At the ML-r²SCAN level, Cu1 Ga7 (Fm-3m) shows an absorption cross section per particle volume (C_abs/V) for a small sphere immersed in water, 700 to 1350 nm of 0.734 μm²/μm³.
At the ML-r²SCAN level, Ca1 Ge2 Hf1 (Pnma) shows a reflectance at 550 nm of 44.6 %.
According to ML-r²SCAN, Ca4Zn3Cl14 (P-62m) has a longitudinal elastic wave velocity (vl) of 4.05 km s⁻¹.
At the ML-r²SCAN level, Pt7 S1 Tc4 Zr2 (Fm-3m) shows a root-mean-square Fermi velocity of 2.33 ×10⁵ m/s.